Machine-learning estimates, not calculations

Compound	Space group	System	Method	Remark	Result
3C-SiC	-	oxygen replacing a silicon atom paired with a copper atom at an interstitial site	ML-estimated HSE06	-	binding energy of the complex formed via O_Si(0) + Cu_i(+1) + e⁻ → O_Si–Cu_i(0) 1.63 eV
HfZrO4	Pc	Zn replacing a Hf atom beside substitutional Ga on the Hf sublattice, an ordered alloy	surrogate HSE06	shallow levels aren't counted	transition level above valence band (0/-1) 1.08 eV
rock-salt MgO	-	complex of Al replacing a Mg atom and a Ti_Mg substitution	ML-estimated HSE06	-	pair binding energy for a Fermi level at the valence band's top -0.72 eV
θ-Al2O3	C2/m	C replacing an O atom next to Hf at an Al site	ML-HSE06	shallow levels aren't counted	ε(+5/+4) − E_V 0.68 eV
wurtzite AlN	-	single K interstitial in the first coordination shell of one W atom in place of a host Al atom	ML-predicted HSE06	shallow levels aren't counted	+2/+1 ionization level above the VBM 3.22 eV
zinc-blende InP	-	Sc interstitial in charge state +3	estimated r2SCAN	-	migration energy 1.59 eV
m-HfO2	-	Li interstitial as a nearest neighbour of Na substituting for Hf	surrogate HSE06	-	association energy for Na_Hf(-3) + Li_i(+1) → Na_Hf–Li_i(-2) 1.47 eV
Y2O3	Ia-3	P migration by the interstitial mechanism, bixbyite, charge +3	ML-estimated HSE06	-	migration energy 1.95 eV
monoclinic Ga2O3	-	Ca_Ga-Mo_Ga complex	ML-predicted HSE06	-	binding energy with pair and constituents neutral 2.9 eV
tetragonal SrTiO3	I4/mcm	C on Ti's site next to Ta on Ti's site	ML-predicted HSE06	-	binding energy for E_F pinned at mid-gap 0.02 eV
zinc-blende AlAs	-	-2 state of substitutional N on the As sublattice diffusing with a As vacancy	ML-estimated r2SCAN	-	hopping barrier for long-range diffusion 2.63 eV
zircon (ZrSiO4)	-	Y on Si's site next to interstitial Ni	ML-estimated HSE06	-	binding energy for all-neutral constituents 3.44 eV
diamond-cubic Ge	Fd-3m	interstitial Cu next to interstitial K	ML-HSE06	shallow levels aren't counted	+2/0 level below the conduction band minimum 0.07 eV
crystalline InGaZnO4, with Ga and Zn ordered in rows	-	complex of S in place of one O atom and a Ta_In substitution	ML-HSE06	-	binding energy for E_F pinned at the conduction band's bottom -0.14 eV
tetragonal ZrO2	-	interstitially diffusing Fe in charge state +3	ML-HSE06	-	hopping barrier for long-range diffusion 2.29 eV
2H-WSe2	-	arsenic at a selenium site next to tin at a tungsten site	estimated HSE06	-	complex binding energy for total charge -2 -0.47 eV
silicon	-	complex of one Li atom in place of a host Si atom and the Co_i defect at nearest-neighbour separation	surrogate HSE06	-	binding energy (positive if they attract) (Fermi level at the conduction band's bottom) 1.33 eV
Sc2O3	Ia-3	vacancy-mediated fluorine diffusion, bixbyite, on O's site, paired with a vacancy of O, charge +3	surrogate r2SCAN	-	activation energy for migration 1.05 eV
fcc Ag	-	substitutional Mo on the Ag sublattice diffusing with a Ag vacancy	surrogate r2SCAN	-	long-range migration barrier 0.69 eV
bixbyite In2O3	Ia-3	Li_In substitutional defect as a nearest neighbour of C substituting for O	ML-HSE06	-	binding energy at E_F = the host's own trapped hole's level 2.71 eV
diamond (C)	-	S at a site normally held by C and Ag substituting for C on neighbouring sites	ML-predicted HSE06	-	defect-pair binding energy for Ag_C(-1) + S_C(+2) → Ag_C–S_C(+1) 4.48 eV
wurtzite GaN	-	Ag on Ga's site next to O on N's site	estimated HSE06	shallow levels aren't counted	0/-1 thermodynamic level below the CBM 2.07 eV
wurtzite ZnO	P63mc	Ca on Zn's site next to interstitial vanadium (V, which isn't a vacancy)	ML-predicted HSE06	-	binding energy of the complex (> 0 is attractive) for (Ca(Zn)-vanadium(i))[2+] formed from Ca(Zn)[0] + vanadium(i)[2+] 0.13 eV
zircon-type HfSiO4	-	first-neighbour pair formed by Ag substituting for Hf and the Sr-on-Si substitution	surrogate HSE06	shallow levels aren't counted	energy of the 0/-1 transition above the valence band top 1.29 eV